# A fitted model's guesses (not simulated directly)

We ran ML-r2SCAN+rVV10 on monoclinic Na2YNpSe4 [P2/m] and found that its E_f is -1.86 eV/atom.
When monoclinic Sr3TcO6 [P2_1/c] is calculated with ML-PBEsol, the E_f is -2.41 eV/atom.